Estimated by a model fitted to DFT

A complex of calcium replacing a hafnium atom and a phosphorus atom occupying a hafnium site in polar orthorhombic HfO2 was studied in estimated HSE06, where its pair binding energy (Ca_Hf(0) + P_Hf(+1) → Ca_Hf–P_Hf(+1)) equals 1.09 eV. Interstitial copper beside a P_Si substitution in Si-I was studied in ML-estimated HSE06, where its binding energy of the complex formed via P_Si(+1) + Cu_i(0) + e⁻ → P_Si–Cu_i(0) equals 0.45 eV. Mg on In's site next to Ta on In's site in zinc-blende InP in F-43m was studied in ML-predicted HSE06, where its binding energy in the neutral charge state equals 1.51 eV. Within surrogate HSE06, N at a site normally held by S next to one Be atom in an interstitial position in 2H-MoS2 is found to have a binding energy (positive if they attract) (between neutral defects) of 2.67 eV. Within ML-HSE06, B on Si's site next to Zn on Si's site in α-quartz SiO2 is found to have a binding energy associated with B_Si(0) + Zn_Si(0) → B_Si–Zn_Si(0) of 1.55 eV. Within surrogate HSE06, Cl substituting for N and a vacancy on the N sublattice on neighbouring sites in wurtzite GaN in P63mc is found to have a binding energy (positive if they attract) (Cl_N(+2) + v_N(0) → Cl_N–v_N(+2)) of 0.54 eV. Within ML-HSE06, F on O's site next to Fe on Ge's site in rutile GeO2 in P42/mnm is found to have a binding energy for E_F pinned at the valence band's top of -0.35 eV. The Zr_Si-Li_i complex in β-Si3N4 was studied in ML-HSE06, where its fixed-charge binding energy (q = 0) equals 1.11 eV. Within estimated HSE06, a complex of phosphorus replacing an indium atom and scandium in place of one indium atom in bixbyite In2O3 is found to have a complex binding energy with E_F at the conduction band's bottom of 0.25 eV. Within estimated HSE06, La on Al's site next to interstitial Mn in wurtzite AlN is found to have a binding energy for all-neutral constituents of 0.31 eV. Within ML-HSE06, Ga on Si's site next to a vacancy of C in 3C-SiC is found to have a neutral-state association energy of 3.01 eV. The P_Zn-V_O pair in wurtzite ZnO was studied in ML-estimated HSE06, where its binding energy with pair and constituents neutral equals 0.21 eV. F at a C site paired with a Ni atom occupying a C site in diamond was studied in ML-estimated HSE06, where its binding energy of the pair in charge state -2 equals 4.8 eV. C on O's site next to Ca on Mg's site in rock-salt MgO was studied in ML-HSE06, where its equilibrium binding energy at mid-gap equals 0.1 eV. Within ML-HSE06, the first-neighbour pair formed by a single Cu atom replacing Hf and Na at an interstitial site in hafnon, HfSiO4 is found to have a fixed-charge binding energy for Cu_Hf(-3) + Na_i(+1) → Cu_Hf–Na_i(-2) of 2.44 eV. C on O's site next to Sc on Ti's site in anatase TiO2 was studied in estimated HSE06, where its neutral binding energy equals 2.67 eV. Cd on Ga's site next to Zr on Ga's site in zinc-blende GaAs in F-43m was studied in ML-HSE06, where its binding energy of the complex formed via Cd_Ga(-1) + Zr_Ga(+1) → Cd_Ga–Zr_Ga(0) equals 0.31 eV. Within estimated HSE06, a complex of beryllium in place of one boron atom and an O_i interstitial in zinc-blende BN is found to have a binding energy of the -3 complex of -0.83 eV. Within estimated HSE06, substitutional C on the O site next to an interstitial Li atom in m-ZrO2 is found to have a binding energy for C_O(0) + Li_i(+1) → C_O–Li_i(+1) of 0.41 eV. Within ML-predicted HSE06, the nearest-neighbour pair of Ti at a site normally held by La and Ni at a site normally held by La in hexagonal La2O3 is found to have a binding energy, neutral complex from neutral partners of 2.99 eV. A nearest-neighbor pair of an extra, interstitial hydrogen atom and a F_i interstitial in β-Ga2O3 was studied in surrogate HSE06, where its complex binding energy, F_i(0) + H_i(+1) → F_i–H_i(+1) equals 0.29 eV. Barium at a cadmium site next to a H_i interstitial in zinc-blende CdTe in F-43m was studied in ML-estimated HSE06, where its binding energy for all-neutral constituents equals 0.26 eV. Interstitial N immediately neighbouring one Mo atom in place of a host Sn atom in rutile SnO2 in P42/mnm was studied in ML-estimated HSE06, where its binding energy (attraction positive) for Mo_Sn(+1) + N_i(-1) → Mo_Sn–N_i(0) equals 1.35 eV. Within ML-HSE06, a single Cu interstitial and one Ta atom in place of a host Ga atom side by side in zinc-blende GaP is found to have a binding energy (Fermi level at mid-gap) of 0.32 eV. Within ML-HSE06, an extra O atom between lattice sites paired with a single Ti atom replacing W at nearest-neighbour distance in bulk 2H-WSe2 is found to have a binding energy with the Fermi level at the valence band's top of 0.59 eV. A complex of an extra, interstitial H atom and a K atom at an interstitial site in alpha-Ge was studied in surrogate HSE06, where its binding energy, neutral complex from neutral partners equals 1.34 eV. Within ML-HSE06, bismuth substituting for silicon paired with a chromium interstitial in zinc-blende SiGe in F-43m (an ordered alloy) is found to have a binding energy (attraction positive) for Bi_Si(+1) + Cr_i(0) → Bi_Si–Cr_i(+1) of 0.28 eV. As on O's site next to Ge on Sn's site in alpha-SnO in P4/nmm was studied in estimated HSE06, where its neutral-state association energy equals 0.43 eV. Within surrogate HSE06, a vacancy on the Al sublattice in the first coordination shell of substitutional Ga on the Al site in zinc-blende AlAs in F-43m is found to have a binding energy, neutral complex from neutral partners of 0.07 eV. Within ML-predicted HSE06, Mg on Hf's site next to Si on Zr's site in Hf0.5Zr0.5O2 in hafnia's polar orthorhombic form, with Hf and Zr in alternate (001) planes is found to have a fixed-charge binding energy (q = 0) of 1.3 eV. Within estimated HSE06, a nearest-neighbor pair of interstitial manganese and carbon substituting for oxygen in sinoite (Si2N2O) is found to have a Fermi-level-dependent binding energy at mid-gap of 2.62 eV. Substitutional Zr on the In site and one S atom in place of a host As atom on neighbouring sites in In0.5Ga0.5As, with In and Ga in alternate (001) planes (the real alloy is mostly random) was studied in ML-estimated HSE06, where its binding energy (positive if they attract) (between neutral defects) equals -0.15 eV.